# ML estimates for materials that may not exist (not calculations)

Calculations on the SrTiO₃/KNb₀.₅Sb₀.₅O₃ heterojunction, pseudomorphic on KSbO₃(001) with an ML model of a dielectric-dependent hybrid+SOC (remark: this method failed a lab check) yield a VBO (SrTiO₃ relative to KNb₀.₅Sb₀.₅O₃) of 0.67 eV.